Estimates, from a fitted model

Columns: ML-estimated band gap E_g [electronvolts]; ML-estimated formation enthalpy [eV atom⁻¹]; ML-estimated mean atomic volume [Å³]; ML-estimated elastic modulus E [GPa]; ML-estimated Debye temperature θ_D [kelvins]
La3Br2Se2TaO4: 2.48 -2.98 21 80 250
Na2GeTe0.7Mo0.3O6: 3.41 -1.84 12.8 90 410
Sm0.98Y0.02ZnAsO: 1.89 -1.98 17.9 100 310
Ag3SBr0.64I0.36: 1.03 -0.23 23 30 140
Cs2NaBiBr3.13I2.87: 2.15 -1.33 41 19 120
Ag3SBr0.17I0.83: 1.04 -0.19 23 29 140
KHfNiSe3: 0.64 -1.21 24 49 190
Cd0.71Hg0.29Se: 0.95 -0.58 28 43 170
K2Zn4B4O11: 3.92 -2.30 13.0 65 360
Rb0.04K0.96Ag3Se2: 0.98 -0.50 24 33 160
Sr2NiOsO6: 0.62 -2.12 12.1 130 350
N4SiZn4: 2.71 -0.56 11.1 220 530
Ba0.82Fe0.18O: 2.00 -2.62 19.1 80 270
Co(BiO3)2 (P42/mnm): 0.91 -1.08 12.6 150 350
Li2SrSiS4: 4.34 -1.60 20 61 350
SrTa2Ti2O11: 3.30 -3.23 13.0 170 440
NaRb3S8Si3: 3.76 -1.26 27 25 210
NdSc0.7Pr0.3O3: 5.25 -3.84 13.7 200 470
Ba3GeSe5: 2.11 -1.69 31 45 190
Y4GeSe4O4: 1.47 -2.68 18.8 100 310
HfBa2Cu2S5: 1.62 -1.66 22 80 270
Na6W6Te2O25: 3.76 -2.08 13.4 66 290
K2EuAlSe4: 1.76 -1.57 29 33 180
ZrLaAgO4: 3.67 -2.99 14.7 130 360